Estimates for ideal, clean interfaces

| Crystal | Functional | Remark | Ideal work of separation [J m⁻²] |
|---|---|---|---|
| tetragonal Ba2Nb5O9(001) on hexagonal MoP(0001) | ML-estimated r2SCAN+rVV10 | - | 2.36 |
| Cu(001) on WO3(001) (monoclinic tungsten trioxide structure) | ML-estimated r2SCAN+rVV10 | this method failed a lab check: a work of adhesion's change between two substrates | 0.88 |
| cubic CoGa(110) on hexagonal MgB2(10-11) | ML-estimated r2SCAN+rVV10 | - | 2.63 |
| trigonal Li2ZrF6(10-10) on orthorhombic Si2CN4(100) | ML-estimated r2SCAN+rVV10 | - | 0.99 |